Output of a DFT surrogate for known or invented materials.

Calculations on the (101̄4) face of Ga₁₁Cs₈Cl (space group R3̄c) with ML-r2SCAN yield a surface energy σ of 0.24 J/m².
Calculations on zirconium-arsenic-antimony-tellurium glass (9 at.% Zr, 49 at.% As, 13 at.% Sb and 29 at.% Te) with ML-r2SCAN+rVV10 (remark: a learned potential made the glass) yield a tensile modulus of 28.3 GPa.
Calculations on a neutral Zn-site vacancy (V_Zn) in ZnAgPS₃ (space group Cc) (Zn-rich chemical potentials) with ML-r2SCAN yield an E_form of 2.91 eV.
With ML-r2SCAN, we obtain for Hf₄AsAuS₂ (space group Pmc2₁) an E_f of -1.17 eV/atom.